{"compound": "AgAuK4", "space_group": "R-3m", "method": "ML-r2SCAN meta-GGA", "width of the energy range where the principal components of Re ε differ in sign [eV]": 0.000}
{"compound": "Al2In7Zn2", "space_group": "C2/m", "method": "ML-r2SCAN meta-GGA", "width of the energy range where the principal components of Re ε differ in sign [eV]": 0.000}
{"compound": "Sr6Mg3Zn", "space_group": "P21/m", "method": "ML-r2SCAN meta-GGA", "width of the energy range where the principal components of Re ε differ in sign [eV]": 0.000}
{"compound": "ordered In1.2Ga0.8Au", "space_group": "P2/m", "method": "ML-r2SCAN meta-GGA", "width of the energy range where the principal components of Re ε differ in sign [eV]": 0.000}